{"compound": "Co2In4O9", "space_group": "P-3c1, #165", "method": "ML-r2SCANh", "remark": "without LO-TO splitting", "highest optical phonon frequency at Γ [cm-1]": 679}
{"compound": "Cs3SbS4 (cesium thioantimonate(V))", "space_group": "Pnma, #62", "method": "ML-r2SCAN+rVV10", "B0 [GPa]": 16}
{"compound": "ZrW2O8 (zirconium tungstate)", "space_group": "P213, #198", "method": "ML-r²SCAN", "CBM effective mass [m_0]": 3}
{"compound": "CuAu(101) on ZrC(110) (rock salt structure)", "method": "ML-r2SCAN+rVV10", "remark": "this method failed a lab check", "interfacial cleavage energy [J/m²]": 3.1}